# Surrogate-model predictions for real and hypothetical materials (not calculations)

trigonal Ag2F(10-10) on top of cuprite Cu2O(110)
functional: ML-r2SCAN+rVV10
shortest nearest-neighbour distance across the interface: 1.91 Å

tetragonal PdS(110) on top of rhombohedral KLuS2(10-11), lattice match 2
functional: ML-r2SCAN+rVV10
shortest nearest-neighbour distance across the interface: 2.31 Å

hexagonal Mg(0001) on top of cubic TmAu(111)
functional: ML-r2SCAN+rVV10
shortest nearest-neighbour distance across the interface: 2.70 Å

Fm-3m PtIn2(110) on P4mm BaTiO3(110)
functional: ML-r2SCAN+rVV10
shortest nearest-neighbour distance across the interface: 2.17 Å

P-6m2 WC(11-20) on Pnma Cr3C2(001)
functional: ML-r2SCAN+rVV10
shortest nearest-neighbour distance across the interface: 1.91 Å

spinel Co3O4(100) on top of cubic RbAu(110)
functional: ML-r2SCAN+rVV10
shortest nearest-neighbour distance across the interface: 2.36 Å

trigonal PtSe2(0001) on top of cubic ZrO2(110)
functional: ML-r2SCAN+rVV10
shortest nearest-neighbour distance across the interface: 2.90 Å

tetragonal CoGa3(001) on top of cubic HfN(100)
functional: ML-r2SCAN+rVV10
shortest nearest-neighbour distance across the interface: 2.15 Å

Ibam Ba2ZnAs2(110) on P42/mnm TiO2(100)
functional: ML-r2SCAN+rVV10
shortest nearest-neighbour distance across the interface: 2.68 Å

F-43m ZnS(110) on P3221 SiO2(10-11), fit 2
functional: ML-r2SCAN+rVV10
shortest nearest-neighbour distance across the interface: 1.85 Å

Pm-3m Ti3AlC(100) on P-3m1 Ba3MgNb2O9(11-20), fit 3
functional: ML-r2SCAN+rVV10
shortest nearest-neighbour distance across the interface: 1.91 Å

orthorhombic LaRh(010) on top of tetragonal TiAl3(101), lattice match 4
functional: ML-r2SCAN+rVV10
shortest nearest-neighbour distance across the interface: 2.43 Å

rhombohedral NaInSe2(10-14) on top of grossite CaAl4O7(11-1)
functional: ML-r2SCAN+rVV10
shortest nearest-neighbour distance across the interface: 2.11 Å

cubic MgS(100) on top of orthorhombic Fe3C(010)
functional: ML-r2SCAN+rVV10
shortest nearest-neighbour distance across the interface: 2.30 Å

rhombohedral Ba3As2O8(01-12) on top of orthorhombic BiVO4(010)
functional: ML-r2SCAN+rVV10
shortest nearest-neighbour distance across the interface: 2.33 Å

CsCl-type SmRh(100) on top of cubic Fe(110)
functional: ML-r2SCAN+rVV10
shortest nearest-neighbour distance across the interface: 2.43 Å

monoclinic CaGa4O7(20-1) on top of rhombohedral InSe(0001)
functional: ML-r2SCAN+rVV10
shortest nearest-neighbour distance across the interface: 2.72 Å

cubic Pd3Sn(110) on top of monoclinic AlWO4(20-1)
functional: ML-r2SCAN+rVV10
shortest nearest-neighbour distance across the interface: 2.10 Å

rhombohedral BaTiO3(11-20) on top of Heusler Co2MnSn(100)
functional: ML-r2SCAN+rVV10
shortest nearest-neighbour distance across the interface: 1.85 Å

rhombohedral AgScO2(0001) on top of rhombohedral NaInSe2(01-12), lattice match 2
functional: ML-r2SCAN+rVV10
shortest nearest-neighbour distance across the interface: 2.35 Å

MAX-phase Ti2GaN(10-10) on top of tetragonal BaSe3(001)
functional: ML-r2SCAN+rVV10
shortest nearest-neighbour distance across the interface: 2.43 Å

Pm-3m LaB6(111) on Fm-3m CsF(100), fit 2
functional: ML-r2SCAN+rVV10
shortest nearest-neighbour distance across the interface: 2.35 Å

P63/mmc Al5C3N(0001) on R-3c TeO3(01-12), fit 2
functional: ML-r2SCAN+rVV10
shortest nearest-neighbour distance across the interface: 1.68 Å

fergusonite GdNbO4(010) on top of SiO2(001) (P4_32_12)
functional: ML-r2SCAN+rVV10
shortest nearest-neighbour distance across the interface: 1.68 Å